Estimates, from a fitted model

# ML-estimated E_g [eV]; ML-estimated total thermal conductivity [W/(m K)]
K1.54Cu0.16Mn7.84O16 1.3 4.2
MnSiP₂ 1.5 12
MgLi₂GeSe₄ 2.3 2.7
Ag0.95Cu0.05InTe2 1.0 1.5
P-3m1 Mg₃Sb₀.₉Bi₁.₁ 0.16 1.3
Bi4O9Sr3 2.8 1.4
Al₀.₄₃Ga₀.₅₇P 2.4 29
Ta₂Zr₂Hg₄S₁₃ 1.4 0.71